Ag4 Cd1 S7 Si2 in Cc, F substitutional on S (FS), at the defect's most favorable μ limit; ML-r2SCAN with HSE06 band edges (remark: further charges may be stable); ΔH_f (E_F = E_VBM + E_g/2) 1.01 eV